Machine-learning estimates, not calculations

formula, symmetry, case, functional, remark, result
monoclinic hafnium oxide, -, vacancy–N complex (V_O–Nᵢ), ML-predicted hybrid DFT (HSE06), shallow levels aren't counted, (+3/+4) charge transition level above the VBM 1.29 eV
wurtzite AlN, P63mc, P on N's site next to interstitial N, ML-hybrid DFT (HSE06), shallow levels aren't counted, (+2/+3) charge transition level above the VBM 1.26 eV
alpha-alumina, -, Ag–C complex (Ag_Al–Cᵢ), ML-predicted hybrid DFT (HSE06), shallow levels aren't counted, (-2/-1) charge transition level above the VBM 4.85 eV
hexagonal boron nitride, -, Be–Ta complex (Be_B–Ta_B), surrogate hybrid DFT (HSE06), shallow levels aren't counted, (-1/0) charge transition level above the VBM 4.06 eV
4H-silicon carbide, -, Al–Al complex (Al_Si–Al_Si), ML-hybrid DFT (HSE06), shallow levels aren't counted, (-2/-1) charge transition level above the VBM 0.83 eV
cassiterite (tin dioxide), -, Ta–F complex (Ta_Sn–Fᵢ), ML-predicted hybrid DFT (HSE06), shallow levels aren't counted, (0/+1) charge transition level above the VBM 0.63 eV
baddeleyite (zirconia), -, Ba–Ge complex (Ba_Zr–Ge_Zr), ML-hybrid DFT (HSE06), shallow levels aren't counted, (-2/0) charge transition level above the VBM 1.85 eV